{"compound": "Ca2SrBi2O6", "space_group": "I4/mmm", "method": "ML-r2SCAN+U and HSE06", "static dielectric constant": 33.7}
{"compound": "Al8Cr4Nd", "space_group": "I4/mmm", "system": "(213) face", "method": "ML-r²SCAN", "vacuum work function [eV]": 4.01}
{"compound": "Co4La2Ba2O11", "space_group": "P2/m", "method": "ML-r2SCAN+U", "compression modulus [GPa]": 143}
{"compound": "CaGeSeO6", "space_group": "P-6c2", "method": "ML-GGA-PBEsol", "compression modulus [GPa]": 123}
{"compound": "β-(Al0.375Ga0.625)2O3/β-Al1.5In0.25Ga0.25O3 heterostructure (substrate: β-AlIn0.25Ga0.75O3(010))", "method": "an ML model of a dielectric-dependent hybrid + spin-orbit coupling", "remark": "this method failed a lab check", "valence band offset E_v(β-Al0.75Ga1.25O3) − E_v(β-Al1.5In0.25Ga0.25O3) [eV]": 0.23}
{"compound": "amorphous In52Sn24Ag16Al8 oxide", "method": "ML-r²SCAN", "remark": "a learned potential made the glass", "dielectric constant κ (static)": 15.7}
{"compound": "Ca2Ta2O7(110) [Fd-3m]/InAs(110) [F-43m] interface", "method": "ML-r2SCAN+rVV10 with HSE06 band edges", "valence band offset E_v(Ca2Ta2O7) − E_v(InAs) [eV]": -1.72}
{"compound": "amorphous SiO2–HfO2 dielectric stack incorporating a layer of Ca–Na–O with cation fractions of 75% Ca and 25% Na", "method": "ML-r²SCAN", "remark": "a learned potential made the glass; this method failed a lab check; the HfO2 is largely crystalline", "ΔVt [V]": -1.096}